Machine-learning estimates, not calculations

- monoclinic ordered Hf0.5Zr0.5O2 in Pc, no. 7, defect pair of an iodine atom occupying an oxygen lattice site and a carbon atom occupying a zirconium lattice site, an ordered alloy: surrogate HSE06 hybrid DFT pair binding energy for C_Zr′′ + I_O^• → (C_Zr–I_O)′ (> 0 is attractive) 2.56 eV
- monoclinic hafnium oxide, defect pair of a scandium atom occupying a hafnium lattice site and an arsenic atom occupying a hafnium lattice site: ML-predicted HSE06 hybrid DFT pair binding energy for As_Hf^• + Sc_Hf′ → (As_Hf–Sc_Hf)^× (> 0 is attractive) 0.37 eV
- GaAs (gallium arsenide), defect pair of a germanium atom occupying a gallium lattice site and a copper atom occupying a gallium lattice site: surrogate HSE06 hybrid DFT pair binding energy for Cu_Ga′ + Ge_Ga^• → (Cu_Ga–Ge_Ga)^× (> 0 is attractive) 0.35 eV
- alpha-alumina, defect pair of an oxygen self-interstitial and an antimony atom occupying an aluminum lattice site: ML-predicted HSE06 hybrid DFT pair binding energy for Sb_Al^•• + O_i^× → (Sb_Al–O_i)^•• (> 0 is attractive) -0.05 eV